1. (10-2) Ca2CuGa surface in P21/m: ML-r2SCAN work function 2.73 eV